These calculated values have been blurred a little, so none is exact.

Approximate DFT (r2SCAN) puts the metastable transition level above valence band (+1/0) for nitrogen at the oxygen position (N_{O}) in c-diindium trioxide at about 0.87 eV.
With approximate DFT (r2SCAN), the metastable transition level above valence band (+1/0) for a defect pair of boron at the beryllium position and boron at the beryllium position (B_{Be}–B_{Be}) in wurtzite beryllium monoxide is 4.2 eV.
Approximate DFT (r2SCAN) predicts the metastable transition level above valence band (+1/0) for a defect pair of indium at the cadmium position and indium at the cadmium position (In_{Cd}–In_{Cd}) in zinc-blende cadmium(II) telluride (F-43m) to be 1.7 eV.
We consider a defect pair of a vacancy on the oxygen sublattice and sulfur at the oxygen position (V_{O}–S_{O}) in m-hafnium(IV) oxide (remark: a level of S_O–v_O may be missing), for which the approximate hybrid DFT (HSE06) metastable transition level above valence band (-1/-2) is 4.84 eV.
The approximate hybrid DFT (HSE06) data give the metastable transition level above valence band (+3/+2) for nitrogen at the oxygen position (N_{O}) in cubic yttrium sesquioxide (Ia-3) as 0.88 eV.
When a defect pair of zirconium at the hafnium position and carbon at the oxygen position (Zr_{Hf}–C_{O}) in orthorhombic hafnium(IV) oxide (Pca21) is treated with approximate PBE0, the metastable transition level above valence band (+2/+1) is 3.4 eV.
Question: For a defect pair of nitrogen at the oxygen position and nitrogen at the oxygen position (N_{O}–N_{O}) in C-type yttrium sesquioxide, what is the metastable transition level above valence band (-1/-2) in approximate DFT (r2SCAN)? Answer: about 2.44 eV.
The metastable transition level above valence band (+1/0) for Ge on Al's site in α-Al2O3 (R-3c), according to approximate hybrid DFT (HSE06), is about 6.13 eV.
Going by approximate DFT (r2SCAN), the metastable transition level above valence band (0/-1) for a defect pair of an interstitial hydrogen atom and fluorine at the oxygen position (H_{i}–F_{O}) in sinoite (disilicon dinitride oxide) (remark: the host may rearrange around F_O–H_i(0)) should be about 5.4 eV.
